Crystal; Method; Remark; Ec − EF at the interface [eV]
Sc₃Si₅/SiGe(001) stack; ML-r2SCAN with HSE06 band edges; this method failed a lab check; 0.27